Estimated by a model fitted to DFT

compound  space group  case  method  result
4H-silicon carbide  P6₃mc  Al_Si–Al_Si  ML-estimated DFT-HSE06  binding energy E_b for Al_Si⁻¹ + Al_Si⁻¹ ⇌ (Al_Si–Al_Si)⁻² (positive means attraction) -0.52 eV
zinc-blende CdTe  F-43m  Mo on Cd's site next to Re on Cd's site  ML-estimated DFT-HSE06  binding energy E_b for Fermi level in the middle of the gap (positive means attraction) 0.2 eV
α-alumina  -  Cuᵢ–Cuᵢ  estimated DFT-HSE06  binding energy E_b for neutral pair from neutral constituents (positive means attraction) 2.69 eV
bixbyite indium oxide  Ia3̄  Oᵢ–Li_In  ML-estimated DFT-HSE06  binding energy E_b for neutral pair from neutral constituents (positive means attraction) 2.46 eV
rutile SnO2  P42/mnm  Zn on Sn's site next to interstitial K  estimated DFT-HSE06  binding energy E_b for Fermi level at the valence band maximum (positive means attraction) 0.15 eV
HfSiO4  I41/amd  Ti on Hf's site next to interstitial Cu  surrogate DFT-HSE06  binding energy E_b for Ti_Hf⁰ + Cuᵢ⁺¹ ⇌ (Ti_Hf–Cuᵢ)⁺¹ (positive means attraction) 0.55 eV
diamond-cubic germanium  Fd3̄m  N_Ge–Bi_Ge  ML-estimated DFT-HSE06  binding energy E_b for Fermi level in the middle of the gap (positive means attraction) 1.31 eV
HfO2  Pca21  Si on Hf's site next to interstitial Mn  ML-predicted DFT-HSE06  binding energy E_b for Si_Hf⁰ + Mnᵢ⁰ ⇌ (Si_Hf–Mnᵢ)⁰ (positive means attraction) 1.2 eV
cubic diamond (carbon)  -  Se_C–As_C  ML-predicted DFT-HSE06  binding energy E_b for As_C⁰ + Se_C⁰ ⇌ (As_C–Se_C)⁰ (positive means attraction) 1.46 eV
monoclinic InGaZnO₄ (IGZO)  P2/m  Liᵢ–Feᵢ, atomically ordered alloy  ML-estimated DFT-HSE06  binding energy E_b for Feᵢ⁰ + Liᵢ⁺¹ ⇌ (Feᵢ–Liᵢ)⁺¹ (positive means attraction) 0.19 eV
monoclinic gallium oxide  -  complex formed by interstitial vanadium and a Ca substitutional on Ga  estimated DFT-HSE06  binding energy E_b for Fermi level at the host's own trapped hole's level (positive means attraction) 0.73 eV
low quartz (silica)  -  Na_Si–C_Si  ML-estimated DFT-HSE06  binding energy E_b for C_Si⁰ + Na_Si⁺¹ ⇌ (C_Si–Na_Si)⁺¹ (positive means attraction) 1.79 eV
rock-salt magnesium oxide  -  F_O–As_Mg  estimated DFT-HSE06  binding energy E_b for As_Mg⁺¹ + F_O⁺¹ ⇌ (As_Mg–F_O)⁺² (positive means attraction) -0.02 eV
wurtzite GaN  P63mc  Mg on Ga's site next to interstitial Cu  ML-DFT-HSE06  binding energy E_b for Mg_Ga⁻¹ + Cuᵢ⁺² ⇌ (Mg_Ga–Cuᵢ)⁺¹ (positive means attraction) 1.43 eV
diamond cubic Si  Fd-3m  S on Si's site next to interstitial Li  ML-estimated DFT-HSE06  binding energy E_b for S_Si⁰ + Liᵢ⁺¹ + e⁻ ⇌ (S_Si–Liᵢ)⁰ (positive means attraction) 0.78 eV
Si2N2O  Cmc21  Ca on Si's site next to Hf on Si's site  ML-DFT-HSE06  binding energy E_b for Ca_Si⁺¹ + Hf_Si⁰ ⇌ (Ca_Si–Hf_Si)⁺¹ (positive means attraction) 0.69 eV
zinc-blende gallium arsenide  -  Fᵢ–Fᵢ  ML-estimated DFT-HSE06  binding energy E_b for Fᵢ⁻¹ + Fᵢ⁻¹ ⇌ (Fᵢ–Fᵢ)⁻² (positive means attraction) -0.1 eV
zircon-type ZrSiO₄  -  Re_Si–F_O  estimated DFT-HSE06  binding energy E_b for F_O⁺¹ + Re_Si⁻¹ ⇌ (F_O–Re_Si)⁰ (positive means attraction) 1.15 eV
zinc-blende indium phosphide  F4̄3m  Crᵢ–O_P  surrogate DFT-HSE06  binding energy E_b for O_P⁰ + Crᵢ⁰ ⇌ (O_P–Crᵢ)⁰ (positive means attraction) 0.68 eV
monoclinic zirconia  -  Clᵢ–Ta_Zr  ML-predicted DFT-HSE06  binding energy E_b for Ta_Zr⁺¹ + Clᵢ⁻¹ ⇌ (Ta_Zr–Clᵢ)⁰ (positive means attraction) 0.4 eV
molybdenite (molybdenum disulfide)  P6₃/mmc  Hᵢ–Ca_Mo  surrogate DFT-HSE06  binding energy E_b for Ca_Mo⁻² + Hᵢ⁺¹ ⇌ (Ca_Mo–Hᵢ)⁻¹ (positive means attraction) 1.4 eV
cubic scandium oxide  Ia3̄  Mn_Sc–Hf_Sc  ML-predicted DFT-HSE06  binding energy E_b for neutral pair from neutral constituents (positive means attraction) 2.8 eV
h-boron nitride  -  Si_N–Ag_B  ML-estimated DFT-HSE06  binding energy E_b for Ag_B⁻² + Si_N⁻¹ ⇌ (Ag_B–Si_N)⁻³ (positive means attraction) -0.48 eV
wurtzite ZnO  P63mc  N on O's site next to Ta on Zn's site  surrogate DFT-HSE06  binding energy E_b for N_O⁻¹ + Ta_Zn⁺² ⇌ (N_O–Ta_Zn)⁺¹ (positive means attraction) 1.64 eV
monoclinic ordered Hf₀.₅Zr₀.₅O₂  Pc  La_Hf–K_Zr, atomically ordered alloy  ML-estimated DFT-HSE06  binding energy E_b for neutral pair from neutral constituents (positive means attraction) 0.73 eV
B3 aluminum arsenide  -  V_As–Mo_Al  ML-DFT-HSE06  binding energy E_b for Mo_Al⁰ + V_As⁰ ⇌ (Mo_Al–V_As)⁰ (positive means attraction) 1.82 eV
α-quartz GeO2  P3121  interstitial C next to interstitial Cu  estimated DFT-HSE06  binding energy E_b for neutral pair from neutral constituents (positive means attraction) 2.25 eV